ML estimates for possibly hypothetical materials.

Ni2In3/Ga2AsSb(001) was studied in ML-r2SCAN with HSE06 band edges (remark: this method failed a lab check), where its n-type SBH equals 0.2 eV.
Y2C/β-Ga2O3(-201) was studied in ML-r2SCAN with HSE06 band edges (remark: this method failed a lab check), where its n-type SBH equals -0.2 eV.
Within ML-r2SCAN with HSE06 band edges, TiOs/AlGaN2(0001) (remark: this method failed a lab check) is found to have an n-type SBH of 0.9 eV.
Within ML-r2SCAN with HSE06 band edges, Au3Cu on GaN(10-10) (remark: this method failed a lab check) is found to have an n-type SBH of 1.4 eV.
Within ML-r2SCAN with HSE06 band edges, FeCo2Si on Ge(001) (remark: this method failed a lab check) is found to have an n-type SBH of 0.6 eV.
ZrC/GaN(10-10) was studied in ML-r2SCAN with HSE06 band edges (remark: this method failed a lab check), where its n-type SBH equals 0.8 eV.
Within ML-r2SCAN with HSE06 band edges, Dy on α-Ga2O3(11-20) (remark: this method failed a lab check; 4f levels left out) is found to have an n-type SBH of 0.3 eV.
Ta3Sn/c-BN(001) was studied in ML-r2SCAN with HSE06 band edges (remark: this method failed a lab check), where its n-type SBH equals 3.3 eV.
RuO2 on AlAs(001) was studied in ML-r2SCAN with HSE06 band edges (remark: this method failed a lab check), where its n-type SBH equals 1.4 eV.
Within ML-r2SCAN with HSE06 band edges, Au/CdZnTe2(001) (remark: this method failed a lab check) is found to have an n-type SBH of 0.7 eV.
Within ML-r2SCAN with HSE06 band edges, Sc5Si3/AlGaN2(10-10) (remark: this method failed a lab check) is found to have an n-type SBH of 1.5 eV.
Within ML-r2SCAN with HSE06 band edges, Ba/CdZnTe2(001) (remark: this method failed a lab check) is found to have an n-type SBH of 0.0 eV.